Calculated results with some random noise added

Be on B's site next to N on B's site in h-BN (P63/mmc) was studied in approximate hybrid DFT (HSE06), where its transition level ε(1+/0) measured down from the CBM equals 4.46 eV.
Within approximate hybrid DFT (HSE06), a F–Sn defect pair (F_i–Sn_Hf) in baddeleyite-type HfO2 (remark: Sn_Hf–F_i can rearrange into a lower defect) is found to have a transition level ε(1-/3-) measured down from the CBM of 1.46 eV.
Ga on Cd's site next to a vacancy of Cd in zinc-blende CdTe (F-43m) was studied in approximate hybrid DFT (HSE06), where its transition level ε(1+/1-) measured down from the CBM equals 0.76 eV.
A Ge–Al defect pair (GeY–AlY) in cubic Y2O3 was studied in approximate hybrid DFT (HSE06) (remark: some electrons of Al_Y–Ge_Y(-3) may be the host's own; some electrons of Al_Y–Ge_Y(-5) may be the host's own; Al_Y–Ge_Y(-5) may not be converged), where its transition level ε(3-/5-) measured down from the CBM equals -0.1 eV.
Within approximate hybrid DFT (HSE06), a F–Ca defect pair (FO–CaLa) in rhombohedral LaAlO3 is found to have a transition level ε(1+/0) measured down from the CBM of 5.09 eV.
A Ga–Al defect pair (GaMg–AlMg) in B1 MgO was studied in approximate hybrid DFT (HSE06), where its transition level ε(2+/0) measured down from the CBM equals 1.3 eV.
A C–Be defect pair (CAs–BeB) in cubic BAs was studied in approximate hybrid DFT (HSE06), where its transition level ε(1-/2-) measured down from the CBM equals 1.38 eV.
A vacancy–N defect pair (VO–NO) in alpha-Al2O3 (R-3c, rhombohedral) was studied in approximate hybrid DFT (HSE06), where its transition level ε(3+/2+) measured down from the CBM equals 6.53 eV.
A N–Li defect pair (NSe–LiZn) in zinc-blende ZnSe was studied in approximate hybrid DFT (HSE06) (remark: the host may rearrange around Li_Zn–N_Se(+1)), where its transition level ε(1+/1-) measured down from the CBM equals 1.95 eV.
Within approximate hybrid DFT (HSE06), a Cu–C defect pair (Cu_i–C_Si) in quartz (SiO2) (P3221, trigonal) (remark: C_Si–Cu_i can rearrange into a lower defect) is found to have a transition level ε(2+/1+) measured down from the CBM of 5.93 eV.
O on C's site next to a vacancy of Si in 4H-SiC (P63mc) was studied in approximate hybrid DFT (HSE06), where its transition level ε(1+/0) measured down from the CBM equals 2.05 eV.